According to ML-r²SCAN, Cu3TaTe4 in #120 has an electronic contribution to the dielectric constant from r2SCAN of 9.
According to ML-r2SCAN, quasi-harmonic to first order, olivine-type NaHoGeO4 has a r²SCAN orientation-averaged coefficient of linear thermal expansion at 300 K of 9 10⁻⁶/K.